ZnO(10-10) grown on Li3N(10-10)
functional: ML-r2SCAN+rVV10
remark: this method failed a lab check
work of separation: 1.76 J/m2

TaNi3(100) grown on Li3NbO4(100), coincidence cell 2
functional: ML-r2SCAN+rVV10
remark: this method failed a lab check
work of separation: 1.38 J/m2

ErSb(100) grown on Sr2TiO4(001)
functional: ML-r2SCAN+rVV10
remark: this method failed a lab check
work of separation: 0.91 J/m2

Pnma Cs2S(101) on P4mm PbTiO3(100)
functional: ML-r2SCAN+rVV10
remark: this method failed a lab check
work of separation: 0.84 J/m2